Neural-network predictions for materials that may not exist (not simulated directly)

With ML-r2SCAN with hybrid band edges, we obtain for the single-layer tungsten disulfide/a-Y0.7Zr0.3O1.65 interface (remark: a learned potential made the glass; this method failed a lab check) a conduction-band offset ΔEc (insulator relative to the semiconductor) of 2.89 eV.
Calculations on amorphous Se0.52Ge0.31Te0.17 with ML-r2SCAN+D3 (remark: a learned potential made the glass) yield an energy of formation of -0.12 eV atom⁻¹.
Calculations on a thulium atom occupying a zinc lattice site (Tm_Zn) in VZn2N3 [Cmc21] with an ML model of the study of a defect (r2SCAN, against HSE06's band edges) (remark: further charges may be stable) yield a defect formation energy at mid-gap under the most favorable growth conditions of 0.54 eV.
With ML-r²SCAN, we obtain for Ga2SiGeRuRh [P3m1] an E_f of -0.34 eV atom⁻¹.
With ML-r²SCAN, we obtain for ZnSiTe3 [P-31m] a shear modulus G of 11.3 GPa.
With ML-r2SCAN+rVV10, we obtain for amorphous Zr0.56Se0.25S0.19 (remark: a learned potential made the glass) a ρ of 5.99 g/cm3.
Calculations on magnesium vacancy (V_Mg) diffusion in MgCa2TeO6 [P21/c] (ion charge: 2, path: the easiest) with ML-r2SCAN on a learned potential's paths yield a migration energy barrier of 3.20 eV.
Calculations on BaSrCu2Ni2As4 [I4/mmm] with ML-r²SCAN yield a predicted band gap Eg of 0.00 eV.